- NbNiGe (Cmcm): ML-r2SCAN phonon free energy at 100 K 32.5 meV atom⁻¹
- PdP2S6 (C2): ML-r2SCAN+rVV10 phonon free energy at 100 K 48.5 meV atom⁻¹
- C6H4CdN4In2 (P21/m): ML-r2SCAN+rVV10 phonon free energy at 100 K 145.3 meV atom⁻¹
- TeSe2O6 (Pa-3): ML-r2SCAN+rVV10 phonon free energy at 100 K 59.9 meV atom⁻¹
- Cu3W2O8(OH)2 (P-1): ML-r2SCAN phonon free energy at 100 K 97.0 meV atom⁻¹
- Zr4ScAlV4S16 (Cm): ML-r2SCAN phonon free energy at 100 K 41.4 meV atom⁻¹
- LiGaSeS (P-1): ML-r2SCAN phonon free energy at 100 K 37.2 meV atom⁻¹
- ScGa3N4 (Cm): ML-r2SCAN phonon free energy at 100 K 73.8 meV atom⁻¹